{"formula": "Zr₂Pt₃InSi₄", "sg": "P-4m2, No. 115", "xc": "ML-r2SCAN", "cohesive energy with spin-orbit coupling [eV/atom]": 5.53}
{"formula": "NdPdGa", "sg": "P-62m, No. 189", "xc": "ML-r2SCAN", "interband ε2 (3 eV)": 12.3}